Properties predicted by machine learning for known or invented materials (not calculations):

With ML-r²SCAN, we obtain for Cu2F6Zn [Pnnm, no. 58] (at 300 K) a median group speed of heat-conducting phonon modes of 2.2 km/s. Calculations on As2In7Se10Tl [Pmn21, no. 31] (at 300 K) with ML-r²SCAN yield a median group speed of heat-conducting phonon modes of 1.07 km/s. With ML-r²SCAN, we obtain for Sr2NiF6 [Cmce] (at 300 K) a median group speed of heat-conducting phonon modes of 2.5 km/s. With ML-r²SCAN, we obtain for H6IrLiZn [F-43m, no. 216] (at 300 K) a median group speed of heat-conducting phonon modes of 2.3 km/s.